# A fitted model's guesses for possibly hypothetical materials (not simulated directly)

ML-r2SCAN meta-GGA gives V$_2$CoGe$_2$Pt$_2$Rh (R3m, no. 160) a transverse sound speed of 2.1 km/s. ML-r²SCAN+rVV10 with HSE06 band edges gives PbBr$_2$(001)/K$_3$AuO(110) a conduction offset (film less substrate) of 0.0 eV. ML-r2SCAN meta-GGA gives CaCrZn$_5$ (C2, no. 5) a magnetisation of 0.01 T. ML-r2SCAN meta-GGA gives LaNiRhAs$_2$ (P4/nmm, no. 129) a Young's modulus of 163 GPa. ML-r2SCAN meta-GGA gives CaTiAgSn$_2$ (I$\bar{4}$m2, no. 119) a Debye temperature of 200 K. ML-HSE06 hybrid DFT gives Mg$_2$Ti$_2$XeF$_{14}$ (P$\bar{1}$, no. 2) a predicted least direct gap of 4.4 eV. ML-r2SCAN meta-GGA predicts that Ti9AlInPd (P4mm) has a lowest plasmon of 16 eV. ML-r2SCAN meta-GGA predicts that SrNb2Cd2PoO7 (C2) has a r2SCAN gap without the coupling of 1.3 eV. ML-r2SCAN meta-GGA predicts that Al12P6Ir9Pd2Pt3 (Immm) has a plasmonic quality −ε1/ε2 at 633 nm of 0.0. ML-r2SCAN meta-GGA gives BaSr9Si5Ag3Ir3 (P31m) a permittivity at 633 nm (ε1) of 1. ML-r²SCAN+rVV10 predicts that FrLiMnTe$_2$ (I$\bar{4}$m2, no. 119) has a distance to the next conduction band of its spin of 0.1 eV. ML-r²SCANh gives Ca$_{15}$Cr$_3$C$_5$N$_{10}$ (P$\bar{1}$, no. 2) a predicted band gap with spin-orbit coupling of 1.2 eV.